Approximate values from a learned model:

| compound | space group | case | theory | remark | result |
|---|---|---|---|---|---|
| Si3AuN | P-3 | - | ML-r²SCAN | - | enthalpy of formation -0.34 eV atom⁻¹ |
| Al2SrGe2 | P-6m2 | (10-10) surface plane | ML-RPBE | - | oxygen adsorption energy calculated with the RPBE functional -1.29 eV |
| stannite Cu2CdGeTe4(110) on top of cubic Sc4C3(110), fit 2 | - | - | ML-r2SCAN+rVV10 with HSE06 band edges | - | valence band step from Sc4C3 to Cu2CdGeTe4 -0.49 eV |
| InxGa1−xP (x = 0.5625)/AlxGa1−xAs (x = 0.375) heterostructure, (001) orientation, at the in-plane lattice constant of AlP | - | - | ML-HSE06+SOC | this method failed a lab check | conduction band step from In0.5625Ga0.4375P to Al0.375Ga0.625As 0.08 eV |